Surrogate-model predictions

Calculations on one H atom in an interstitial position adjacent to P on the Si sublattice in diamond cubic Si (Fd-3m) with ML-estimated HSE06 yield a binding energy (positive if they attract) (between neutral defects) of 1.45 eV.
With ML-predicted HSE06, we obtain for a complex of substitutional bromine on the oxygen sublattice and molybdenum in place of one hafnium atom in monoclinic HfO2 an energy released by the reaction Br_O(+1) + Mo_Hf(0) → Br_O–Mo_Hf(+1) of 0.36 eV.
With estimated HSE06, we obtain for the B_C-Li_i complex in C (Fd-3m) a binding energy (Fermi level at mid-gap) of 1.53 eV.
Calculations on C at a site normally held by O and the Sr_In substitutional defect side by side in bixbyite In2O3 with surrogate HSE06 yield a binding energy (positive if they attract) (Fermi level at mid-gap) of 2.97 eV.
Calculations on Se at a site normally held by N paired with As at a site normally held by N at nearest-neighbour distance in wurtzite AlN with ML-HSE06 yield a binding energy (positive if they attract) (between neutral defects) of 0.18 eV.
With surrogate HSE06, we obtain for one Si atom in place of a host S atom and In occupying one W site side by side in tungstenite (WS2) (P63/mmc) a binding energy (positive if they attract) (In_W(-1) + Si_S(0) + h⁺ → In_W–Si_S(0)) of 0.64 eV.
With surrogate HSE06, we obtain for the nearest-neighbour pair of Cd substituting for Si and an extra K atom between lattice sites in alpha-quartz SiO2 a binding energy of the pair in charge state +1 of 1.09 eV.
With ML-estimated HSE06, we obtain for a vacant As site directly beside Ca occupying one In site in In0.5Ga0.5As, with In and Ga in alternate (001) planes (the real alloy is mostly random) a binding energy for E_F pinned at the conduction band's bottom of 0.68 eV.
Calculations on a single Se atom replacing O paired with the B-on-Si substitution at nearest-neighbour distance in ZrSiO4 (I41/amd) with surrogate HSE06 yield a binding energy for E_F pinned at the valence band's top of 2.96 eV.
With surrogate HSE06, we obtain for a single Fe interstitial immediately neighbouring the Si-on-Ge substitution in quartz-type GeO2 a binding energy (positive if they attract) (Si_Ge(0) + Fe_i(+1) → Si_Ge–Fe_i(+1)) of -0.04 eV.
Calculations on a phosphorus atom occupying an oxygen site next to zinc in place of one gallium atom in β-Ga2O3 with ML-HSE06 yield a binding energy when E_F lies at the host's own trapped hole's level of 3.56 eV.
With estimated HSE06, we obtain for In on the Mo sublattice as a nearest neighbour of a single Ba atom replacing Mo in 2H-MoS2 a charge-conserving binding energy for Ba_Mo(-1) + In_Mo(-2) → Ba_Mo–In_Mo(-3) of -0.16 eV.
Calculations on Sr on Si's site next to interstitial H in β-Si3N4 (P63/m) with ML-estimated HSE06 yield a reaction energy gain for Sr_Si(-1) + H_i(+1) → Sr_Si–H_i(0) of 1.89 eV.
Calculations on Na at a site normally held by Be as a nearest neighbour of an empty Be lattice site in wurtzite BeO with ML-HSE06 yield a complex binding energy for total charge -1 of 1.58 eV.
With estimated HSE06, we obtain for the Cd_Ge substitutional defect as a nearest neighbour of S substituting for Si in zinc-blende SiGe (F-43m) (an ordered alloy) an energy lowering upon pairing, Cd_Ge(-2) + S_Si(+2) → Cd_Ge–S_Si(0) of 2.08 eV.
With surrogate HSE06, we obtain for an interstitial Cr atom with Be occupying one C site as its nearest neighbour in 4H-SiC a charge-neutral pair binding energy of 4.54 eV.